Read every value below as a machine-learned estimate of what the stated method would give, not as a calculation or measurement. Some random noise has been added.

Evaluating the relaxed adhesion energy (work per area to split the interface, minimized over which surface keeps the impurity) for a film of Ag(111) on Ca-ended CaTiO3(010) (orthorhombic perovskite structure) with F at an areal density of 11.2 nm^-2 at the interface (remark: this method failed a lab check: a work of adhesion's change between two substrates) with estimated r2SCAN+rVV10 gives about 1.6 J/m2.
When a complex of H on the O sublattice and the Bi-on-La substitution at nearest-neighbour separation in hexagonal La2O3 is treated with estimated HSE06, the defect-pair binding energy (all species neutral, positive for attraction) is about 3.3 eV.
For silicon containing a single Zr interstitial attached to a vacant site bordered by three Al in substitutional positions (remark: all defects neutral), estimated HSE06 gives the interstitial-to-cluster binding energy as 1.5 eV.
Note that the estimated HSE06 neutral binding energy (referenced to the two isolated neutral defects, positive if pairing is favoured) for an interstitial Mn atom next to an interstitial F atom in ZnTe is 2.09 eV.
For Pt(111)/Ti-ended 211 MAX-type Ti2AlC(0001) with 3.5e14 B atoms per square centimetre between film and substrate (remark: not checked against measurements), estimated r2SCAN gives the relaxed work of separation as 5.1 J/m².
Question: For the Cu(001)/ζ-Fe2N-type W2C(111) junction incorporating 12.2 atoms/nm² of N (remark: not checked against measurements), what is the work of separation (relaxed, with the impurity staying on whichever surface gives the lower energy) in estimated r2SCAN? Answer: 1.6 J/m2.
If you need the neutral-state binding energy for one Sc atom adsorbed on the sheet immediately neighbouring substitutional Sc on the W site in monolayer WSe2, estimated HSE06 gives 2.42 eV.
Q: What is the estimated HSE06 neutral-pair binding energy for a pair of adjacent defects in MgO comprising P occupying one Mg site and the Cr interstitial? A: about 6.80 eV.
Based on estimated r2SCAN, the bulk-to-interface segregation energy for Pb (fcc) on SiGe(110) with Te on a host lattice site at the interface (remark: an idealized interface) is estimated at about -2.5 eV.
Here the pair binding strength (energy by which the neutral pair lies below its separate neutral constituents) for the vanadium interstitial and Sc substituting for Be in adjacent positions in the wurtzite BeO lattice is given by estimated HSE06 as -0.1 eV.
Here the relaxed interfacial work of separation for the Pd(001)-on-tugarinovite-type MoO2(100) interface carrying Cl at a coverage of 1.05 ML (remark: not checked against measurements) is given by estimated r2SCAN as 1.7 J/m².
Evaluating the defect-pair binding energy (all species neutral, positive for attraction) for one P atom in place of a host C atom and an extra Ag atom between lattice sites side by side in 3C-SiC with estimated HSE06 gives about 1.03 eV.
For an interface between Y5Ge3 (Mn5Si3 type) and Si(001) containing one Sb atom in place of a host Si atom (remark: an idealized interface), we find the estimated r2SCAN dopant segregation energy to be -1.2 eV.
The estimated r2SCAN dopant segregation energy (best interface site relative to the semiconductor interior, negative if the interface is preferred) for the Nb interstitial at the interface that Si(001) forms with amorphous Ta0.6Si0.4O2.3 (remark: an idealized interface; a learned potential made the glass) is 0.01 eV.
The estimated HSE06 number for the neutral-pair binding energy (positive when the pair is more stable than its separate neutral parts) of an interstitial Co atom adjacent to the Si_Ga substitutional defect in zinc-blende GaP is 0.4 eV.
